crystal  theory  remark  ΦBn [eV]
V₃S (100) (I4̄2m)/ZnGa₂S₄ (100) (I4̄) Schottky contact  ML-r2SCAN+rVV10 with HSE06 band edges  this method failed a lab check  1.42
Ag (111) (Fm3̄m)/YNiSb (100) (F4̄3m) Schottky contact  ML-r2SCAN+rVV10 with HSE06 band edges  this method failed a lab check  0.18
Ag (100) (Fm3̄m)/Mg₃P₂ (100) (Ia3̄) Schottky contact  ML-r2SCAN+rVV10 with HSE06 band edges  this method failed a lab check  0.69
Ni₂Si (100) (Pnma)/Al₂O₃ (011̄2) (R3̄c) Schottky contact  ML-r2SCAN+rVV10 with HSE06 band edges  this method failed a lab check  4.03
CuAl₂ (211) (I4/mcm)/BaZnOS (011) (Cmcm) Schottky contact, coincidence cell 3  ML-r2SCAN+rVV10 with HSE06 band edges  this method failed a lab check  1.19
C2/m TaSb2(001) on F-43m GaP(110)  ML-r2SCAN+rVV10 with HSE06 band edges  this method failed a lab check  1.39
NbB (001) (Cmcm)/Sr₄As₂O (101) (I4/mmm) Schottky contact  ML-r2SCAN+rVV10 with HSE06 band edges  this method failed a lab check  0.23
Ag₃Sn (100) (Pmmn)/GeO₂ (101̄1) (P3₁21) Schottky contact  ML-r2SCAN+rVV10 with HSE06 band edges  this method failed a lab check  1.51
Pt (100) (Fm3̄m)/Ca₂AsI (0001) (R3̄m) Schottky contact, coincidence cell 3  ML-r2SCAN+rVV10 with HSE06 band edges  this method failed a lab check  1.71
ZrH₂ (101) (I4/mmm)/KLaS₂ (0001) (R3̄m) Schottky contact  ML-r2SCAN+rVV10 with HSE06 band edges  this method failed a lab check  2.85
Pa-3 PdAs2(100) on Cmc21 Bi2GeO5(110)  ML-r2SCAN+rVV10 with HSE06 band edges  this method failed a lab check  1.03
VP (101̄0) (P6₃/mmc)/ZnGeN₂ (120) (Pna2₁) Schottky contact  ML-r2SCAN+rVV10 with HSE06 band edges  this method failed a lab check  1.00
CoSn₂ (100) (I4/mcm)/Si₃N₄ (0001) (P6₃/m) Schottky contact  ML-r2SCAN+rVV10 with HSE06 band edges  this method failed a lab check  4.43
Sr₃SnO (110) (Pm3̄m)/AlN (112̄0) (P6₃mc) Schottky contact, coincidence cell 3  ML-r2SCAN+rVV10 with HSE06 band edges  this method failed a lab check  1.52
NbRu (101) (P4/mmm)/Sr₂PdO₃ (001) (Immm) Schottky contact  ML-r2SCAN+rVV10 with HSE06 band edges  this method failed a lab check  0.52
Zr₃Te (110) (I4̄)/Ca₅P₃O₁₂F (0001) (P6₃/m) Schottky contact  ML-r2SCAN+rVV10 with HSE06 band edges  this method failed a lab check  2.32